# Machine-learning estimates for materials that may not exist

Calculations on Au3GaS4 (I-42m, No. 121) with ML-r2SCAN meta-GGA yield a plasma energy ħω_p (r2SCAN) of 3.0 eV.
With ML-r2SCAN meta-GGA, we obtain for amorphous Si58La34Mg8 oxynitride with 34% N (remark: a learned potential made the glass) an estimated bandgap with tail states of 3.2 eV.
With ML-r²SCAN+U, we obtain for Nb2CoSnMoO10 (P-1, No. 2) an effective mass of holes of 10 m₀.
Calculations on amorphous niobium indium gallium tin oxide (In/(Nb+In+Ga+Sn) = 0.29, Ga/(Nb+In+Ga+Sn) = 0.14, Sn/(Nb+In+Ga+Sn) = 0.06) with ML-r²SCAN+rVV10 (remark: a learned potential made the glass) yield an energy of formation ΔEf of -2.4 eV atom⁻¹.
Calculations on Mg2Cd2Si6Te3Se10 (P-1, No. 2) with ML-r²SCAN and r²SCAN+rVV10 yield a high-frequency dielectric constant of 6.5.
Calculations on Y3AlGe3 (Imm2, No. 44) with ML-r2SCAN meta-GGA yield an estimated electronic band gap of 0.0 eV.
Calculations on K3Na7NpReO12 (Pm, No. 6) with ML-r2SCAN meta-GGA yield an average electron effective mass of 29 m₀.
With ML-r2SCAN meta-GGA, we obtain for MgPd5Te2 (Pnma) an estimated electronic band gap of 0.0 eV.
With ML-r2SCAN meta-GGA, we obtain for La2ZnO4 (I4/mmm, No. 139) (remark: without LO-TO splitting) a highest phonon wavenumber at q = 0 (without LO–TO splitting) of 604 cm^-1.
With ML-r²SCAN+rVV10 with HSE06 band edges, we obtain for trigonal CaMg2As2(0001) covered by rhombohedral alumina(0001) a valence-band offset (Al2O3 minus CaMg2As2) of -4.4 eV.
With ML-HSE06 hybrid DFT, we obtain for a gallium-on-germanium substitution in CrSbGe (P21/c, No. 14) (remark: further charges may be stable) an E(1+/0) - E_VBM of 0.1 eV.
With ML-r2SCAN meta-GGA, we obtain for the (001) facet of Ca15Mg15Ga12Sn2Pt4 (P4/mmm, No. 123) a workfunction of 3.1 eV.
Calculations on the interface between YGa6 and H-terminated diamond(111) with ML-r²SCAN with HSE06 band edges (remark: this method failed a lab check) yield an electron barrier height of 4.7 eV.
Calculations on the interface between nickel monoboride and α-Ga2O3(0001) with ML-r²SCAN with HSE06 band edges (remark: this method failed a lab check) yield an electron barrier height of 0.7 eV.
With ML-r2SCAN meta-GGA, we obtain for Nb3Ni on amorphous Al2O3 with 4.5 O/nm² between them (remark: a learned potential made the glass) a work of separation W_sep without relaxation of 2.4 J/m2.
Calculations on Ba3Hf3Sc3Ga5Ge4 (R-3m, No. 166) with ML-r2SCAN meta-GGA yield a plasma frequency of 2.1 eV.
Calculations on Cs4TiSiAs4 (P4mm, No. 99) with ML-r2SCAN meta-GGA yield a shear modulus G of 9 GPa.
With ML-r²SCAN+rVV10, we obtain for amorphous Te-Sb-S-Sn (25 at.% Sb, 25 at.% S and 24 at.% Sn, balance Te) (remark: a learned potential made the glass) a ρ of 5.4 g/cm3.
Calculations on P63mc KSnAs(10-10) on R-3c LaAlO3(10-14) with ML-r²SCAN+rVV10 with HSE06 band edges yield a valence-band offset (KSnAs minus LaAlO3) of 4.3 eV.
Calculations on amorphous Mo-C (46 at.% C, balance Mo, mass density 1.951 g cm⁻³) with ML-r²SCAN+rVV10 (remark: a learned potential made the glass) yield a Young's modulus of 202 GPa.
With ML-r2SCAN meta-GGA, we obtain for a neutral Ru vacancy in Y4Ru3Sn (P4/mmm) (Ru-rich) a formation enthalpy of 0.4 eV.
With ML-r2SCAN meta-GGA, we obtain for amorphous Ga69Ti21N10 (remark: a learned potential made the glass) a ρ of 5.9 g/cm3.
Calculations on the BaSb/a-HfO2 interface, with 4.5 O/nm² at the interface with ML-r2SCAN meta-GGA (remark: a learned potential made the glass) yield a work of separation W_sep without relaxation of 2.7 J/m2.
Calculations on Sr2Au5Sn3 (P-4m2, No. 115) with ML-r2SCAN meta-GGA yield an estimated electronic band gap of 0.0 eV.
Calculations on the palladium(111)/bismuth selenide monolayer contact with ML-r²SCAN+rVV10 yield an ideal work of separation (unrelaxed) of 1.6 J/m2.
With ML-r2SCAN meta-GGA, we obtain for the (20-1) surface of SrHfV2O8 (C2/m) a valence band maximum below the vacuum level of 7.7 eV.
With ML-HSE06 hybrid DFT, we obtain for the (11-2) facet of Cu2O(SeO4) (C2/m, No. 12) (from the bulk band edges) a valence band maximum below the vacuum level of 8.4 eV.
Calculations on Na3IO5 (Cmcm) with ML-r²SCANh yield a static relative permittivity of 8.
With ML-HSE06+SOC, we obtain for the interface of AlGaAs (Al fraction 0.0625) with Al0.25Ga0.75As0.875P0.125, pseudomorphic on In0.125Al0.875As(001) (remark: this method failed a lab check) a valence-band offset (Al0.0625Ga0.9375As minus Al0.25Ga0.75As0.875P0.125) of 0.1 eV.
With ML-DFT (PBEsol), we obtain for the (11-20) surface of Ti2Co12P7 (P-6) a workfunction of 4.5 eV.
Calculations on Ga3Ba on amorphous Al2O3 with ML-r2SCAN meta-GGA (remark: a learned potential made the glass; this method failed a lab check) yield a gate electrode EWF of 3.3 eV.
Calculations on C18H15ClAsO3P (P-1, No. 2) with ML-r²SCAN+rVV10 yield an effective mass of holes of 13 m₀.